Mn₂Ga₆P [P4/mmm, tetragonal] | ML-DFT-r2SCAN | estimated band gap: 0.00 eV
iron thioaluminate (FeAl₂S₄) [Fd3̄m, cubic], (111) surface | ML-DFT-r2SCAN | ionization energy: 5.11 eV